Properties predicted by machine learning (not simulated directly):

[an ML model of a learned potential] glassy silicon aluminum titanium oxide (Si0.48Al0.38Ti0.14O1.81): density = 2.53 g cm⁻³
[ML-r²SCAN+rVV10] (0001)-oriented trigonal MgZnBi2S6 surface in P-31c: ionization potential (IP) = 6.25 eV